Properties predicted by machine learning for materials that may not exist (not first-principles results).

amorphous Sr65Ta14Ga21
functional: ML-r2SCAN
remark: a learned potential made the glass
density: 4.1 g/cc

monoclinic Ca₂MgTaO₅F in Pc, No. 7
functional: ML-r2SCAN
high-frequency dielectric constant ε∞ (r2SCAN): 3.6

monoclinic SrCa₅Te₆ in C2/m, No. 12
functional: ML-r2SCAN+rVV10
enthalpy of formation: -1.9 eV per atom

tetragonal RbInSe₂ in I4/mcm, No. 140
functional: ML-DD-RSH-CAM with spin-orbit coupling
predicted bandgap energy: 3.3 eV

monoclinic LiCuFeSnS₄ in Pc, No. 7
functional: ML-r2SCAN
static relative permittivity: 11

amorphous Al₀.₆₁Nb₀.₃₉O₁.₈₉
functional: ML-r2SCAN+rVV10
remark: a learned potential made the glass
density: 3.9 g/cc

triclinic BiTe₂Br₄ in P1̄, No. 2
functional: ML-r2SCAN+rVV10
electron band mass: 1.9 m0

Al4SiO8 in C2/m, F on O's site, in the growth that favours it most
functional: ML-r2SCAN with HSE06 band edges
remark: further charges may be stable
defect formation energy at mid-gap: 0.4 eV

NbPd₃ in contact with Si(111)
functional: ML-r2SCAN
interface energy E_int: -0.3 J/m^2

Tl(0001) on NiGe(111) (MnP structure)
functional: ML-r2SCAN+rVV10
remark: this method failed a lab check
work of interfacial separation per unit area: 1.3 J/m^2

monoclinic CsSm(CO₃)₂ in C2/c, No. 15, Sb-for-O substitution
functional: ML-HSE06
remark: further charges may be stable; 4f levels left out
acceptor ionization energy (-1/0): 3.6 eV

tetragonal Al₃Mo₄Re in I4̄m2, No. 119
functional: ML-r2SCAN
enthalpy of formation: -0.2 eV per atom